Estimated by a model fitted to DFT

At the surrogate r2SCAN+rVV10 level, Fm-3m Au(110) on Pm-3m VTc(110) shows an ideal work of separation of 3.8 J/m^2.

At the surrogate r2SCAN+rVV10 level, the Al2O3(01−12) (corundum type)–NiAl(110) interface (remark: this method failed a lab check: a work of adhesion's change between two substrates) shows an ideal work of separation of 1.2 J/m^2.

According to surrogate r2SCAN+rVV10, the B-terminated aluminium diboride-structured MgB2(0001)–Pd(111) interface (remark: this method has passed no lab check, and failed one on pairs that react) has an ideal work of separation of 4.4 J/m^2.

At the surrogate r2SCAN+rVV10 level, rhombohedral InF3(10-14) grown on tetragonal Ba2OTe(001) shows an ideal work of separation of 1.1 J/m^2.

At the surrogate r2SCAN+rVV10 level, rhombohedral KLuS2(0001) grown on monoclinic As2Te3(100) shows an ideal work of separation of 0.3 J/m^2.

According to surrogate r2SCAN+rVV10, C40 NbGe2(0001) grown on L12 ThRh3(111) has an ideal work of separation of 3.8 J/m^2.

At the surrogate r2SCAN+rVV10 level, Cr(110) on Ru-ended RuSi(111) (caesium chloride structure) (remark: this method has passed no lab check, and failed one on pairs that react) shows an ideal work of separation of 4 J/m^2.

At the surrogate r2SCAN+rVV10 level, orthorhombic FeAl3Si2(001) grown on loellingite FeAs2(101) (remark: this method failed a lab check: work of separation) shows an ideal work of separation of 2.8 J/m^2.

According to surrogate r2SCAN+rVV10, P-3m1 Ta2C(0001) on P-3m1 Ag2F(01-11) has an ideal work of separation of 3.2 J/m^2.

According to surrogate r2SCAN+rVV10, P21/m MoTe2(001) on F-43m AgI(111)B (remark: this method failed a lab check: work of separation) has an ideal work of separation of 0.2 J/m^2.

According to surrogate r2SCAN+rVV10, Pnma SrRuO3(010) on P63/mmc PdTe(10-10) has an ideal work of separation of 1 J/m^2.

According to surrogate r2SCAN+rVV10, rhombohedral MoB2(10-14) grown on hexagonal Ta2AlC(0001) has an ideal work of separation of 5.2 J/m^2.

At the surrogate r2SCAN+rVV10 level, cubic NaCl(100) grown on emplectite BiCuS2(001) shows an ideal work of separation of 0.2 J/m^2.

At the surrogate r2SCAN+rVV10 level, cubic ZrRu(100) grown on cubic TiCoSb(110) (remark: this method failed a lab check: work of separation) shows an ideal work of separation of 3.6 J/m^2.

At the surrogate r2SCAN+rVV10 level, the Si-terminated W5Si3-structured W5Si3(110)–Nb(110) interface (remark: this method has passed no lab check, and failed one on pairs that react) shows an ideal work of separation of 4.2 J/m^2.

At the surrogate r2SCAN+rVV10 level, P63/mmc Ru(0001) on P63/mmc Hf(10-10) shows an ideal work of separation of 5.1 J/m^2.

According to surrogate r2SCAN+rVV10, A15 Nb3Au(110) grown on orthorhombic antiperovskite Sr3SiO(100) (remark: this method failed a lab check: work of separation) has an ideal work of separation of 2.3 J/m^2.

According to surrogate r2SCAN+rVV10, monoclinic MoO2(10-1) grown on rhombohedral Al4C3(0001) (remark: this method failed a lab check: work of separation) has an ideal work of separation of 1.2 J/m^2.

According to surrogate r2SCAN+rVV10, orthorhombic Ir2Si(100) grown on fcc Pb(100) has an ideal work of separation of 2.6 J/m^2.

At the surrogate r2SCAN+rVV10 level, Ag(001) on ZrC(001) (rock salt structure) (remark: this method has passed no lab check, and failed one on pairs that react) shows an ideal work of separation of 1.5 J/m^2.

At the surrogate r2SCAN+rVV10 level, Fm-3m Pt(111) on Fm-3m Co2MnSn(110) shows an ideal work of separation of 4.2 J/m^2.

At the surrogate r2SCAN+rVV10 level, pyrite-type PdAs2(111) grown on trigonal Sb2Te(0001) shows an ideal work of separation of 1 J/m^2.

According to surrogate r2SCAN+rVV10, Fm-3m Al(100) on P4/mbm Hf3Si2(100) has an ideal work of separation of 3.2 J/m^2.

According to surrogate r2SCAN+rVV10, the FeB-structured TiSi(110)–Ag(001) interface (remark: this method has passed no lab check, and failed one on pairs that react) has an ideal work of separation of 2 J/m^2.